Machine-learning estimates for materials that may not exist.

crystal; space group; system; theory; remark; result
Pnma TiSi(001) on Fm-3m TaN(100); -; -; ML-r²SCAN+rVV10; this method failed a lab check; interfacial work of separation 2.39 J m⁻²
Sb; R-3m; dilute solid solution of rhodium; ML-r²SCAN+rVV10; -; solution energy relative to the elemental solute 0.23 eV
CuAu(101)/rutile-structured germanium dioxide (100) interface; -; -; ML-r²SCAN+rVV10 with HSE06 band edges; -; electron barrier height -0.24 eV
non-crystalline Se₃₅Ti₆₅; -; -; ML-r²SCAN+rVV10; a learned potential made the glass; volumetric mass density 4.92 g/cm^3
La₀.₅Y₀.₅ScO₃/K₀.₅Na₀.₅Ta₀.₇₅Nb₀.₂₅O₃ heterojunction (substrate: NaNbO₃(001)); -; -; an ML model of a dielectric-dependent hybrid + spin-orbit coupling; this method failed a lab check; valence band offset ΔEv (positive if lower in K₀.₅Na₀.₅Ta₀.₇₅Nb₀.₂₅O₃) 0.24 eV
Sc6N5F; C2/m; -; ML-DFT-r2SCAN; -; predicted band gap 0.00 eV
In₄LaN₅; P2₁; (201) slab; ML-r²SCAN+rVV10; -; E_vac − E_VBM 4.41 eV
Pb₂Pa₂O₇; P1; -; ML-DFT-PBEsol; -; ΔHf -2.69 eV atom⁻¹
Dy₃InSe₆; Pnnm; (110) slab, from the bulk band edges; ML-DFT-r2SCAN; 4f levels left out; E_vac − E_VBM 5.99 eV
CuAgRuO₃; P2₁/m; -; ML-DFT-PBEsol; -; modulus of elasticity in shear 28.8 GPa
ZrSnGe₂O₇; C2; -; ML-DFT-r2SCAN; -; static εr 34.3
tantalum(111)/single-layer lead iodide; -; -; ML-r²SCAN+rVV10 with HSE06 band edges; this method failed a lab check; electron barrier height -0.10 eV
InSbO₄; P2₁/c; Cl_O center; ML-DFT-HSE06; further charges may be stable; donor level (+1/0) above Ev 2.73 eV
La₅Ge₃N₉; Cmce; (001) slab; ML-DFT-r2SCAN; -; surface energy γ 1.28 J m⁻²
Ti₅VN₆; C2/m; -; ML-DFT-r2SCAN; -; Drude plasma energy ħΩ_p 3.96 eV
Sc solute in Cu at 550 K; -; -; ML-DFT-r2SCAN; -; grain-boundary segregation free energy ΔG_seg -0.83 eV
niobium(110)/single-layer phosphorene; -; -; ML-r²SCAN+rVV10 with HSE06 band edges; this method failed a lab check; electron barrier height 0.60 eV
Zn₇Si₂Sb₂; Cmm2; -; ML-DFT-r2SCAN; -; incompressibility 66 GPa
Tl₂MoSe₄; Pnma; -; ML-DFT-HSE06; -; ion-clamped dielectric constant 8.1
Rb₂NiF₄; Pbam; -; ML-r²SCAN+U and HSE06; -; ion-clamped dielectric constant 2.15
Ti2RhNi2; I4/mmm; (105) surface; ML-DFT-r2SCAN; -; workfunction 4.34 eV
body-centered cubic Ag; -; dilute solid solution of gallium; ML-DFT-r2SCAN; -; solution energy relative to the elemental solute -0.04 eV
non-crystalline Si–C–N–H (21 at.% Si, 62 at.% C, 11 at.% N and 6 at.% H, 2.419 g/cc); -; -; ML-r²SCAN+rVV10; a learned potential made the glass; formation energy per atom (E_form) 0.22 eV atom⁻¹
NiO₂; P2/m; -; ML-PBEsol+U; -; ion-clamped dielectric constant 13.8